## CsDyGeSe4 in P212121, #19, (100) surface
ML-r2SCAN+rVV10 results
surface energy γ: 0.30 J m-2